Machine-learning estimates, not calculations

[ML-estimated r2SCAN+rVV10] W (110)/GeO2 (0001) (quartz type) interface (remark: this method failed a lab check: a work of adhesion's change between two substrates): reversible work per unit area to separate the interface into two free surfaces = 0.74 J/m^2
[ML-estimated r2SCAN+rVV10] film of PdTe2 (0001) on GaAs (111)B (remark: this method failed a lab check: work of separation): work per unit area to separate the interface into two free surfaces = 0.71 J/m^2
[ML-estimated r2SCAN+rVV10] film of Mo (111) on AlP (100) (remark: this method failed a lab check: work of separation): work per unit area to separate the interface into two free surfaces = 3.59 J/m^2
[ML-estimated r2SCAN+rVV10] film of Ti8Se3 (001) on Hf (10-10): work per unit area to separate the interface into two free surfaces = 3.25 J/m^2
[ML-estimated r2SCAN+rVV10] Y (0001)/γ-LiAlO2-type LiAlO2 (100) interface (remark: this method failed a lab check: a work of adhesion's change between two substrates): reversible work per unit area to separate the interface into two free surfaces = 0.74 J/m^2
[ML-estimated r2SCAN+rVV10] F-43m InSb(100) on I4/mmm Ba2PbO4(001): work per unit area to separate the interface into two free surfaces = 0.77 J/m^2
[ML-estimated r2SCAN+rVV10] film of Ta2AlC (0001) on NbTe4 (111): work per unit area to separate the interface into two free surfaces = 3.03 J/m^2
[ML-estimated r2SCAN+rVV10] film of HfN (100) on Ti2GaC (10-10): work per unit area to separate the interface into two free surfaces = 3.09 J/m^2
[ML-estimated r2SCAN+rVV10] Pm-3n V3Ge(100) on I41/amd Zr9S2(001): work per unit area to separate the interface into two free surfaces = 3.84 J/m^2
[ML-estimated r2SCAN+rVV10] film of Na (100) on NaCl (100) (remark: this method failed a lab check: work of separation): work per unit area to separate the interface into two free surfaces = 0.14 J/m^2
[ML-estimated r2SCAN+rVV10] Fm-3m ZrB12(110) on Pnnm In4Te3(010) (remark: this method failed a lab check: work of separation): work per unit area to separate the interface into two free surfaces = 0.93 J/m^2
[ML-estimated r2SCAN+rVV10] Pnma CaSnO3(010) on P21/m HfSe3(001): work per unit area to separate the interface into two free surfaces = 0.43 J/m^2